# Neural-network predictions for possibly hypothetical materials (not calculations)

Calculations on CuTiO3 (space group P-1) with ML-r2SCAN+U (remark: without LO-TO splitting) yield an ω_max(Γ) of 742 cm^-1.
Calculations on K2NiRuO4 (space group P2/m, No. 10) with ML-r2SCAN+U (remark: without LO-TO splitting) yield an ω_max(Γ) of 612 cm^-1.
With ML-DFT-r2SCAN, we obtain for Sr2Mn2OS2F2 (space group R32, No. 155) (remark: without LO-TO splitting) an ω_max(Γ) of 458 cm^-1.
Calculations on GaMoSbO6 (space group P42nm, No. 102) with ML-DFT-r2SCAN (remark: without LO-TO splitting) yield an ω_max(Γ) of 787 cm^-1.
With ML-r2SCAN+rVV10, we obtain for Hg2CdS3 (space group Fdd2, No. 43) (remark: without LO-TO splitting) an ω_max(Γ) of 300 cm^-1.
With ML-DFT-r2SCAN, we obtain for FeErO2S (space group P21/m, No. 11) (remark: without LO-TO splitting) an ω_max(Γ) of 640 cm^-1.
With ML-r2SCAN+U, we obtain for Mg15Ni16PdO32 (space group I4/mmm, No. 139) (remark: without LO-TO splitting) an ω_max(Γ) of 612 cm^-1.
Calculations on Cr3Mn2O6 (space group R-3c) with ML-r2SCAN+U (remark: without LO-TO splitting) yield an ω_max(Γ) of 636 cm^-1.
With ML-r2SCAN+rVV10, we obtain for Ba2ScAlS5 (space group Cmc21, No. 36) (remark: without LO-TO splitting) an ω_max(Γ) of 501 cm^-1.
With ML-r2SCAN+rVV10, we obtain for Ca3Mg5F16 (space group C2/c, No. 15) (remark: without LO-TO splitting) an ω_max(Γ) of 556 cm^-1.
Calculations on Sr2Nb2O7 (space group Fd-3m, No. 227) with ML-DFT-HSE06 (remark: without LO-TO splitting) yield an ω_max(Γ) of 874 cm^-1.
With ML-DFT-HSE06, we obtain for Y2MgPdO6 (space group P21/c, No. 14) (remark: without LO-TO splitting) an ω_max(Γ) of 661 cm^-1.
With ML-HSEsol, we obtain for CdGeAsP (space group I212121) (remark: without LO-TO splitting) an ω_max(Γ) of 362 cm^-1.
With ML-DFT-r2SCAN, we obtain for ZrS8O26 (space group P-1, No. 2) (remark: without LO-TO splitting) an ω_max(Γ) of 1476 cm^-1.
With ML-DFT-r2SCAN, we obtain for KBaCuH4 (space group P21/m) (remark: without LO-TO splitting) an ω_max(Γ) of 1513 cm^-1.
With ML-DFT-HSE06, we obtain for Li8TiO6 (space group P212121) (remark: without LO-TO splitting) an ω_max(Γ) of 802 cm^-1.
With ML-DFT-r2SCAN, we obtain for Na2Sr(SO4)2 (space group R-3m, No. 166) (remark: without LO-TO splitting) an ω_max(Γ) of 1165 cm^-1.
Calculations on HgZn4S5 (space group P3m1, No. 156) with ML-DFT-r2SCAN (remark: without LO-TO splitting) yield an ω_max(Γ) of 366 cm^-1.
With ML-DFT-r2SCAN, we obtain for CaLa2SnO6 (space group P21/c, No. 14) (remark: without LO-TO splitting) an ω_max(Γ) of 633 cm^-1.
With ML-DFT-r2SCAN, we obtain for Sr4AlRuO8 (space group Cmmm, No. 65) (remark: without LO-TO splitting) an ω_max(Γ) of 777 cm^-1.
Calculations on ReFeSi (space group P3m1, No. 156) with ML-DFT-r2SCAN (remark: without LO-TO splitting) yield an ω_max(Γ) of 413 cm^-1.
Calculations on Tl3Sc(AsO4)4 (space group C2/m, No. 12) with ML-PBE0 (remark: without LO-TO splitting) yield an ω_max(Γ) of 930 cm^-1.
With ML-HSEsol, we obtain for Ca6ZrS8 (space group Fm-3m, No. 225) (remark: without LO-TO splitting) an ω_max(Γ) of 322 cm^-1.
With ML-DFT-r2SCAN, we obtain for NbFe2 (space group Fd-3m, No. 227) (remark: without LO-TO splitting) an ω_max(Γ) of 370 cm^-1.